Estimates for ideal, clean interfaces

{"formula": "Im-3m W(110) on P2/c ZnWO4(010)", "xc": "ML-r2SCAN+rVV10", "remark": "this method failed a lab check: work of separation", "work of separation [J m⁻²]": 1.68}
{"formula": "P-6m2 ZrTe(10-10) on Fm-3m SrS(100)", "xc": "ML-r2SCAN+rVV10", "remark": "this method failed a lab check: work of separation", "work of separation [J m⁻²]": 0.34}